Rough figures, taken from calculations and perturbed at random

According to approximate HSE06, C at a Si site paired with C on the Si site in 3C-SiC (space group F-43m) has a binding energy (positive if they attract) (C_Si(0) + C_Si(0) + h⁺ → C_Si–C_Si(+1)) of 0.66 eV.

According to approximate HSE06, Ge on La's site next to Ge on La's site in hexagonal La2O3 has a binding energy of the pair in charge state +2 of -0.03 eV.

According to approximate HSE06, boron substituting for gallium next to interstitial lithium in wurtzite GaN has a binding energy in the neutral charge state of 0.47 eV.

At the approximate HSE06 level, interstitial F next to a H_i interstitial in cubic In2O3 (remark: F_i can rearrange into a lower defect) shows a binding energy (Fermi level at mid-gap) of 0.82 eV.

According to approximate HSE06, C substituting for O in the first coordination shell of the P_Si substitutional defect in alpha-quartz SiO2 (space group P3221) has a defect-pair binding energy for C_O(0) + P_Si(+1) → C_O–P_Si(+1) of 0.43 eV.

According to approximate HSE06, Sn at a Si site next to an extra, interstitial C atom in c-Si has a binding energy (positive if they attract) (Sn_Si(0) + C_i(+1) → Sn_Si–C_i(+1)) of 0.33 eV.

At the approximate HSE06 level, a vacancy left by a missing O atom as a nearest neighbour of N at a site normally held by O in HfSiO4 (space group I41/amd) shows a stabilization energy of the pair in N_O(0) + v_O(+2) → N_O–v_O(+2) of 0.44 eV.

According to approximate HSE06, the Si_Hf-Si_Hf complex in Hf0.5Zr0.5O2 in hafnia's polar orthorhombic form, with Hf and Zr in alternate (001) planes has a binding energy (attraction positive) for Si_Hf(0) + Si_Hf(0) → Si_Hf–Si_Hf(0) of 0.83 eV.

According to approximate HSE06, a nearest-neighbor pair of P on the Ge site and C at a Si site in SiGe, ordered as zinc blende (the real alloy is random) (remark: C_Si–P_Ge(+1) can rearrange into a lower defect; C_Si(0) can rearrange into a lower defect) has a binding energy for E_F pinned at mid-gap of -0.6 eV.

According to approximate HSE06, Fe on Ga's site next to Zr on Ga's site in monoclinic Ga2O3 has a binding energy when E_F lies at the host's own trapped hole's level of -0.52 eV.

According to approximate HSE06, a single C atom replacing Al in the first coordination shell of Mg at a site normally held by Al in alpha-Al2O3 (space group R-3c) (remark: C_Al–Mg_Al(-6) can rearrange into a lower defect; C_Al–Mg_Al(-6) has rearranged away from the named sites; the host may rearrange around C_Al–Mg_Al(-6); some electrons of C_Al–Mg_Al(-6) may be the host's own; C_Al–Mg_Al(-6) may not be converged; the host may rearrange around C_Al(-3)) has a complex binding energy, C_Al(-3) + Mg_Al(-1) + 2 e⁻ → C_Al–Mg_Al(-6) of -0.45 eV.

At the approximate HSE06 level, a vacancy on the O sublattice adjacent to a vacant La site in rhombohedral LaAlO3 shows a binding energy (positive if they attract) (v_La(-1) + v_O(+2) → v_La–v_O(+1)) of 1.02 eV.

According to approximate HSE06, substitutional F on the O site paired with Y at a site normally held by Ge at nearest-neighbour distance in quartz-type GeO2 (remark: Y_Ge can rearrange into a lower defect) has a reaction energy gain for F_O(+1) + Y_Ge(-1) → F_O–Y_Ge(0) of 1.98 eV.

According to approximate HSE06, C on As's site next to a vacancy of As in B3 AlAs has a binding energy (positive if they attract) (between neutral defects) of 1.92 eV.

At the approximate HSE06 level, the Na_Sn substitutional defect with In on the Sn sublattice as its nearest neighbour in α-SnO (space group P4/nmm) shows a binding energy (positive if they attract) (In_Sn(-1) + Na_Sn(-1) + 2 h⁺ → In_Sn–Na_Sn(0)) of 0.2 eV.

According to approximate HSE06, the nearest-neighbour configuration of substitutional As on the Te site and In substituting for Cd in sphalerite-type CdTe has an energy gain upon As_Te(-1) + In_Cd(+1) → As_Te–In_Cd(0) of 0.9 eV.

At the approximate HSE06 level, N at a site normally held by O and substitutional B on the Mg site on neighbouring sites in rock-salt MgO shows a reaction energy gain for B_Mg(-1) + N_O(-1) → B_Mg–N_O(-2) of 1.39 eV.

According to approximate HSE06, the nearest-neighbour pair of Sn at a site normally held by In and F on the O sublattice in InGaZnO4 (space group P2/m) (an ordered alloy) has a binding energy at E_F = the conduction band's bottom of -0.59 eV.

According to approximate HSE06, a complex of Lu substituting for Hf and a Mg_Hf substitution in monoclinic HfO2 (space group P21/c) (remark: the host may rearrange around Lu_Hf–Mg_Hf(-1)) has a reaction energy gain for Lu_Hf(-1) + Mg_Hf(0) → Lu_Hf–Mg_Hf(-1) of 0.12 eV.

At the approximate HSE06 level, Si in place of one Zn atom next to a V_O vacancy in zincite (ZnO) shows a neutral complex dissociation energy of -0.84 eV.